{"compound": "cubic V3CrPd12", "space_group": "Fm-3m, No. 225", "method": "ML-DFT-LDA", "shear modulus [GPa]": 86}
{"compound": "orthorhombic WN2F5", "space_group": "Immm, No. 71", "method": "ML-r²SCAN+U+rVV10", "mean electron effective mass [m_e]": 7.6}
{"compound": "orthorhombic CuSb2Te4", "space_group": "Imma, No. 74", "method": "ML-r2SCAN meta-GGA", "formation energy [eV/atom]": -0.06}
{"compound": "amorphous Si–Al–Mg–O (16.8 at.% Si, 13.7 at.% Al, 7.6 at.% Mg and 61.8 at.% O)", "method": "ML-r2SCAN meta-GGA", "remark": "a learned potential made the glass", "formation energy [eV/atom]": -2.99}
{"compound": "Al4GeS4", "space_group": "Cmce", "system": "(001) surface", "method": "an ML model of the study of adsorption in HSE06+D4 (starting from r²SCAN's structures)", "adsorption energy of S by HSE06+D4 [eV]": -0.16}
{"compound": "tetragonal CuAlTe2(110) deposited on trigonal Pr2O3(0001), fit 2", "method": "ML-r²SCAN+rVV10 with HSE06 band edges", "remark": "4f levels left out", "valence offset (film less substrate) [eV]": 2.59}
{"compound": "monoclinic Ba2B4Se13", "space_group": "P2_1/c, No. 14", "system": "point defect Sb_{Se}", "method": "ML-HSE06 hybrid DFT", "remark": "further charges may be stable", "transition level above valence band (0/-1) [eV]": 0.98}
{"compound": "junction between Ga0.75Al0.25As and In0.625Al0.125Ga0.25P grown on InP(001)", "method": "ML-HSE06+SOC", "remark": "this method failed a lab check", "hole barrier from the first layer into the second [eV]": 0.41}
{"compound": "NiSi2/BP(110)", "method": "ML-r2SCAN meta-GGA", "interface energy [J/m²]": 1.54}
{"compound": "junction between AlAs and Al0.9375In0.0625P grown on GaAs0.3125P0.6875(001)", "method": "ML-HSE06+SOC", "remark": "this method failed a lab check", "hole barrier from the first layer into the second [eV]": 0.62}
{"compound": "monoclinic RbTlO", "space_group": "C2/m, No. 12", "system": "temp. 300 K", "method": "ML-r²SCAN+rVV10", "isotopically pure lattice thermal conductivity [W/(m K)]": 1.96}
{"compound": "amorphous Si90Ta10 oxynitride with 22% N", "method": "ML-r2SCAN meta-GGA", "remark": "a learned potential made the glass", "formation energy [eV/atom]": -2.41}
{"compound": "orthorhombic Sr3Ga2P4", "space_group": "Pnnm, No. 58", "system": "point defect V_{P}, in the growth regime where the defect forms most readily", "method": "ML-r²SCAN with HSE06 band edges", "remark": "further charges may be stable", "formation energy with Fermi level in mid gap [eV]": 1.20}
{"compound": "film of hexagonal BeO(10-10) on cubic Si(111), fit 2", "method": "ML-r²SCAN+rVV10", "remark": "this method failed a lab check", "work of separation [J/m²]": 1.05}
{"compound": "orthorhombic Y23SbO12S24", "space_group": "Pmm2, No. 25", "method": "ML-HSEsol", "predicted band gap [eV]": 1.93}
{"compound": "monolayer MoSe2 on ZrSiS", "method": "ML-r²SCAN+rVV10 with HSE06 band edges", "remark": "this method failed a lab check", "electron barrier [eV]": 1.06}